Estimated by a model fitted to DFT

surrogate HSE06 predicts that Lu replacing a Hf atom next to Zr replacing a Hf atom in o-HfO2 (Pca21) has a binding energy (positive if they attract) (Fermi level at the conduction band's bottom) of -0.41 eV.